Machine-learning estimates, not calculations

Compound; Space group; Case; Functional; Remark; Result
monoclinic ZrO2; P21/c; Mo on Zr's site next to interstitial vanadium (V, which isn't a vacancy); ML-predicted HSE; -; binding energy (positive if they attract) (Mo_Zr(-1) + vanadium_i(0) → Mo_Zr–vanadium_i(-1)) 0.89 eV
Al2O3; C2/m, No. 12; diffusion of aluminum-site manganese via aluminum vacancies, θ-phase, -3 charge state; ML-predicted r²SCAN; -; migration barrier 2.65 eV
cubic InP; F-43m, No. 216; B_In–N_P pair; ML-HSE; -; binding energy (positive if they attract) (B_In(0) + N_P(0) → B_In–N_P(0)) -0.3 eV
HfO2; P21/c, No. 14; diffusion of interstitial sulfur, monoclinic, neutral; ML-predicted r²SCAN; -; migration barrier 1.87 eV
LaAlO3; R-3c, No. 167; diffusion of interstitial silicon, rhombohedral, -2 charge state; surrogate r²SCAN; -; migration barrier 1.3 eV
LiTaO3; R3c, No. 161; diffusion of interstitial arsenic, rhombohedral, -1 charge state; ML-estimated r²SCAN; -; migration barrier 0.74 eV
MgO; Fm-3m, No. 225; K_Mg–Vac_Mg pair; surrogate HSE; -; binding energy (positive if they attract) (K_Mg(0) + v_Mg(0) → K_Mg–v_Mg(0)) 2.33 eV
β-Ga2O3; -; Si_Ga–N_i pair; ML-HSE; -; binding energy (positive if they attract) (Si_Ga(+1) + N_i(0) → Si_Ga–N_i(+1)) 0.08 eV
ZnO; P63mc, No. 186; diffusion of interstitial ruthenium, wurtzite, neutral; surrogate r²SCAN; -; migration barrier 1.19 eV
zinc blende SiGe; -; Pd_Si–O_i pair, long-range-ordered alloy; ML-HSE; shallow levels aren't counted; transition level above valence band (0/-1) 0.52 eV
BAs; F-43m, No. 216; diffusion of boron-site strontium via boron vacancies, zinc-blende, +2 charge state; ML-r²SCAN; -; migration barrier 3.76 eV
4H-SiC; -; Cl_C–Sc_Si pair; surrogate HSE; shallow levels aren't counted; transition level above valence band (+1/0) 2.6 eV
w-AlN; -; C_N–Mn_Al pair; ML-HSE; -; binding energy (positive if they attract) (C_N(-1) + Mn_Al(0) → C_N–Mn_Al(-1)) 0.71 eV
alpha-quartz SiO2; -; As_O–Sc_Si pair; ML-predicted HSE; -; binding energy (positive if they attract) (As_O(+2) + Sc_Si(0) → As_O–Sc_Si(+2)) 4.53 eV
CuAu-I ordered InGaAs2; P-4m2; Te on As's site next to W on In's site, an ordered alloy; ML-predicted HSE; shallow levels aren't counted; transition level above valence band (+2/0) 0.6 eV
GaSb; F-43m, No. 216; diffusion of interstitial palladium, zinc-blende, +2 charge state; ML-predicted r²SCAN; -; migration barrier 0.53 eV
zinc-blende GaP; F-43m; As on Ga's site next to Mg on Ga's site; ML-HSE; -; binding energy (positive if they attract) (As_Ga(+2) + Mg_Ga(-1) → As_Ga–Mg_Ga(+1)) 0.73 eV
Ni; Fm-3m, No. 225; diffusion of nickel-site lithium via nickel vacancies, fcc; ML-estimated r²SCAN; -; migration barrier 1.12 eV
cubic In2O3; -; Be_In–Mn_In pair; ML-estimated HSE; -; binding energy (positive if they attract) (Fermi level at the host's own trapped hole's level) -0.1 eV
InGaZnO4; P2/m, No. 10; Be_Ga–Vac_In pair, long-range-ordered alloy; ML-predicted HSE; shallow levels aren't counted; transition level above valence band (+1/0) 0.47 eV
ZrSiO4; I41/amd, No. 141; diffusion of interstitial titanium, zircon-type, +1 charge state; estimated r²SCAN; -; migration barrier 0.65 eV
AlAs; F-43m; Ga migration by the interstitial mechanism, zinc-blende, charge +3; surrogate r²SCAN; -; migration barrier 1.17 eV
zinc blende GaAs; F-43m, No. 216; Sn_Ga–Li_i pair; ML-HSE; shallow levels aren't counted; transition level below conduction band (+2/0) 0.14 eV
WSe2; P63/mmc, No. 194; diffusion of interstitial calcium, bulk 2H, +2 charge state; ML-estimated r²SCAN; -; migration barrier 1.46 eV